CaZr$_{0.75}$Ti$_{0.25}$O$_3$/strontium titanate heterostructure on SrTiO$_3$(001) | an ML model of a dielectric-dependent hybrid + SOC (remark: this method failed a lab check) | hole barrier from the first layer into the second: -0.60 eV
potassium niobate/silver tantalate heterostructure on La$_{0.5}$Y$_{0.5}$ScO$_3$(001) | an ML model of a dielectric-dependent hybrid + SOC (remark: this method failed a lab check) | hole barrier from the first layer into the second: -0.40 eV
lead metastannate/LaGa$_{0.5}$In$_{0.5}$O$_3$ heterostructure on LaSc$_{0.25}$In$_{0.75}$O$_3$(001) | an ML model of a dielectric-dependent hybrid + SOC (remark: this method failed a lab check) | hole barrier from the first layer into the second: 0.48 eV
KTaO3/Ba0.5Sr0.5Sn0.5Ti0.5O3 on K0.5Na0.5NbO3(001) | an ML model of a dielectric-dependent hybrid + SOC (remark: this method failed a lab check) | hole barrier from the first layer into the second: 0.03 eV